Surrogate-model predictions

Crystal & Symmetry & System & Method & Migration barrier [eV] \\
\hline
tetragonal O$_{2}$Zr & - & Ar$_{\mathrm{i}}$ migration, neutral & ML-predicted hybrid DFT (HSE06) & 1.4 \\
orthorhombic N$_{2}$OSi$_{2}$ & - & Mn$_{\mathrm{i}}$ migration, +2 charge state & ML-DFT (r2SCAN) & 0.46 \\
rutile O$_{2}$Ti & - & As$_{\mathrm{i}}$ migration, -1 charge state & surrogate DFT (r2SCAN) & 0.96 \\
rhombohedral LiO$_{3}$Ta & - & Ge$_{\mathrm{i}}$ migration, -2 charge state & ML-predicted hybrid DFT (HSE06) & 0.95 \\
wurtzite OZn & - & Ge–vacancy pair moving on the Zn sublattice, -2 charge state & ML-predicted DFT (r2SCAN) & 1.37 \\
zinc-blende SeZn & - & C–vacancy pair moving on the Se sublattice, +2 charge state & estimated hybrid DFT (HSE06) & 1.89 \\
3C-CSi & - & Cr$_{\mathrm{i}}$ migration, +3 charge state & ML-estimated hybrid DFT (HSE06) & 3.2 \\
ZnTe & F-43m & Ta migration by the vacancy mechanism, zinc-blende, on Zn's site, paired with a vacancy of Zn, charge +1 & ML-predicted hybrid DFT (HSE06) & 1.64 \\
wurtzite BeO & - & Ge$_{\mathrm{i}}$ migration, +4 charge state & ML-DFT (r2SCAN) & 2.67 \\
hexagonal La$_{2}$O$_{3}$ & - & Te$_{\mathrm{i}}$ migration, +6 charge state & ML-predicted DFT (r2SCAN) & 2.29 \\
wurtzite GaN & - & P–vacancy pair moving on the N sublattice, -1 charge state & ML-estimated hybrid DFT (HSE06) & 4.43 \\
Si3N4 & P63/m & Zn migration by the interstitial mechanism, β-phase, charge 0 & surrogate DFT (r2SCAN) & 0.09 \\